| compound | symmetry | case | theory | remark | result |
|---|---|---|---|---|---|
| Na$_{6}$OSe$_{2}$ | P-3m1 | oxygen vacancy migration, ion charge: -2, path: the easiest | ML-r2SCAN+rVV10 on a learned potential's paths | - | migration energy 1.74 eV |
| W3V on amorphous SiO2 | - | - | ML-r2SCAN | a learned potential made the glass; this method failed a lab check | effective gate work function φ$_{m}$,eff 4.10 eV |
| SrSm$_{2}$O$_{4}$ (strontium samarium oxide) | P31m | - | ML-r2SCAN | without LO-TO splitting | ω$_{max}$(Γ) 549 cm-1 |
| Sr$_{2}$CP | P6$_{3}$/mmc | C/P site exchange, charge: 0 | ML-r2SCAN | - | formation energy of a close antisite pair 3.71 eV |
| Sr$_{2}$Ti$_{6}$O$_{13}$ (strontium titanium oxide) | C2/m | strontium vacancy migration, ion charge: 2, path: the easiest | ML-r2SCAN+U on a learned potential's paths | - | migration energy 2.60 eV |
| CaV2(PO4)3 | C2 | - | ML-r2SCAN+U and HSE06 | - | static relative permittivity 11.5 |
| tetragonal CuBS$_{2}$(101)/cubic Bi$_{4}$Ge$_{3}$O$_{12}$(110) heterointerface | - | - | ML-r2SCAN+rVV10 with HSE06 band edges | - | valence band offset ΔE$_{v}$ (positive if lower in Bi$_{4}$Ge$_{3}$O$_{12}$) 1.88 eV |
| Rb$_{2}$Pd$_{3}$S$_{4}$ (rubidium palladium sulfide) | Fmmm | iron at an interstitial site (Fe$_{\mathrm{i}}$) | an ML model of the study of a defect (r2SCAN, against HSE06's band edges, with one trapped carrier's self-interaction removed) | further charges may be stable | defect formation energy at mid-gap under the most favorable growth conditions 2.11 eV |
| cubic FeNi$_{3}$(100)/hexagonal InN(0001)A interface | - | - | ML-r2SCAN+rVV10 with HSE06 band edges | this method failed a lab check | Φ$_{Bn}$ -0.45 eV |
| Pd | - | dilute solid solution of gold | ML-r2SCAN | - | heat of solution ΔH$_{sol}$ from the pure element -0.13 eV |
| Ba3P2Te6 | P42/m | - | ML-r2SCAN | - | effective mass (holes) 1.00 mₑ |
| glassy 81TiO$_{2}$-10.7Nb$_{2}$O$_{5}$-8.3Y$_{2}$O$_{3}$ (mol%) | - | - | ML-r2SCAN | a learned potential made the glass | zero-frequency dielectric constant 28.7 |
| Ba-Sr-Zn compound Ba$_{2}$SrZn | P4/mmm | - | ML-r2SCAN | - | bulk modulus K 14.2 GPa |
| InAsP (93.75% P)/InP heterostructure, (001) orientation, at the in-plane lattice constant of InP | - | - | ML-HSE06 with spin–orbit coupling | this method failed a lab check | valence band offset ΔE$_{v}$ (positive if lower in InP) 0.04 eV |
| glassy Ge$_{50}$Sb$_{5}$Se$_{29}$Te$_{16}$ | - | - | ML-r2SCAN+rVV10 | a learned potential made the glass | mass density 5.14 g/cm^3 |
| Nb$_{3}$Cl$_{8}$ bilayer | - | - | ML-r2SCAN+rVV10 | this method failed a lab check | work of separation W$_{sep}$ 0.232 J/m^2 |